Machine-learning estimates, not calculations

* alpha-quartz SiO2 (P3221, No. 154), Zn_Si-B_Si pair: estimated DFT-HSE06 (remark: shallow levels aren't counted) (−2/−3) CTL above the VBM 4.67 eV
* ordered Hf0.5Zr0.5O2 (Pc, No. 7), Si_Zr-In_Zr pair, ordered arrangement of the alloy atoms: ML-predicted DFT-HSE06 (remark: shallow levels aren't counted) (+2/+1) CTL above the VBM 0.43 eV
* baddeleyite-type HfO2, N_i-K_Hf pair: ML-DFT-HSE06 (remark: shallow levels aren't counted) (−1/−2) CTL above the VBM 2.7 eV
* 4H-SiC, P_Si-Fe_C pair: ML-estimated DFT-HSE06 (remark: shallow levels aren't counted) (+2/+1) CTL above the VBM 0.63 eV
* Ge, Sb_Ge-C_Ge pair: ML-predicted DFT-HSE06 (remark: shallow levels aren't counted) (+1/0) CTL above the VBM 0.64 eV
* ZnGaInO4 (P2/m, No. 10), K substitutional on Zn next to a Nb substitutional on Ga, ordered alloy: ML-DFT-HSE06 (remark: shallow levels aren't counted) (+3/+2) CTL above the VBM 0.04 eV
* wurtzite AlN (P63mc), Si on N's site next to interstitial Cr: ML-estimated DFT-HSE06 (remark: shallow levels aren't counted) (0/−1) CTL above the VBM 4.61 eV
* α-Al2O3, O_i-Cd_Al pair: ML-predicted DFT-HSE06 (remark: shallow levels aren't counted) (+2/+1) CTL above the VBM 0.14 eV
* baddeleyite (ZrO2), S_O-Al_Zr pair: surrogate DFT-HSE06 (remark: shallow levels aren't counted) (+5/+3) CTL above the VBM 1.11 eV
* cubic diamond (C), S_C-Au_C pair: ML-estimated DFT-HSE06 (remark: shallow levels aren't counted) (0/−1) CTL above the VBM 2.93 eV
* GaAs, Cl_As-Cd_Ga pair: surrogate DFT-HSE06 (remark: shallow levels aren't counted) (+1/−1) CTL above the VBM 1.26 eV
* h-BN (P63/mmc), Al on B's site next to Nb on B's site: ML-estimated DFT-HSE06 (remark: shallow levels aren't counted) (+1/0) CTL above the VBM 2.68 eV
* Si2N2O (Cmc21), P on Si's site next to interstitial Ni: ML-estimated DFT-HSE06 (remark: shallow levels aren't counted) (−1/−3) CTL above the VBM 5.86 eV
* ZnTe (F-43m), Re on Zn's site next to interstitial Zn: ML-estimated DFT-HSE06 (remark: shallow levels aren't counted) (0/−1) CTL above the VBM 1.78 eV
* β-Ga2O3 (C2/m), C on O's site next to Cu on Ga's site: surrogate DFT-HSE06 (remark: shallow levels aren't counted) (−1/−2) CTL above the VBM 3.67 eV
* bixbyite In2O3, P_In-C_O pair: ML-DFT-HSE06 (remark: shallow levels aren't counted) (+6/+5) CTL above the VBM 1.37 eV